Ag3RbSe2 [C2/m] was studied in ML-r²SCAN+rVV10 and r²SCAN, where its ⟨ħω_LO⟩ equals 15 meV.
UIn6Co2Sn2O18 [R3] was studied in ML-r²SCAN+rVV10 and r²SCAN, where its ⟨ħω_LO⟩ equals 62 meV.
Zn3Ba2As2O2 [I4/mmm] was studied in ML-r²SCAN, where its ⟨ħω_LO⟩ equals 33 meV.
Within ML-r²SCAN+rVV10 and r²SCAN, La2CaSe4 [I-42d] is found to have a ⟨ħω_LO⟩ of 25 meV.